Estimated by a model fitted to DFT

| Crystal | Theory | Remark | Work of separation [J/m²] |
|---|---|---|---|
| HoRh (111) on top of Pt2Si (112) | ML-r2SCAN+rVV10 | - | 3.45 |
| CaAg (001) on top of SiO2 (100) (P41212) | ML-r2SCAN+rVV10 | this method failed a lab check: work of separation | 2.63 |
| I4/mmm Ba3In2O6(001) on P42/mnm GeO2(100) | ML-r2SCAN+rVV10 | - | 0.44 |
| Pm-3m TmIn3(100) on F-43m CdTe(100) | ML-r2SCAN+rVV10 | this method failed a lab check: work of separation | 1.18 |
| ScPt3 (100) on top of TbZn (110) | ML-r2SCAN+rVV10 | - | 4.05 |
| Sb2Te (0001) on top of SrNb6O16 (010) | ML-r2SCAN+rVV10 | this method failed a lab check: work of separation | 0.45 |
| RuB2 (100) on top of Ar (111) | ML-r2SCAN+rVV10 | this method failed a lab check: work of separation | 0.21 |
| Dy2O3 (110) on top of Y2O3 (110) | ML-r2SCAN+rVV10 | - | 2.81 |
| ThN (100) on top of triclinic HfZrO4 (101) [baddeleyite (-101)] | ML-r2SCAN+rVV10 | this method failed a lab check: work of separation | 1.69 |
| YSi (001) on top of TiTc (100) | ML-r2SCAN+rVV10 | - | 3.98 |
| LaZn5 (11-21) on top of RuAl2 (111) | ML-r2SCAN+rVV10 | this method failed a lab check: work of separation | 2.46 |
| TaC (100) on top of Ta2C (10-10) | ML-r2SCAN+rVV10 | - | 4.86 |
| Ti2C (100) on top of ScAs (100) | ML-r2SCAN+rVV10 | - | 1.84 |
| P63/mmc Ti2GaN(10-11) on R-3c Ni3C(10-14) | ML-r2SCAN+rVV10 | - | 3.84 |
| K (110) on top of cubic HfO2 (111) | ML-r2SCAN+rVV10 | this method failed a lab check: work of separation | 0.65 |
| Pd3Sn (100) on top of TiSi2 (010) (Fddd) | ML-r2SCAN+rVV10 | - | 3.78 |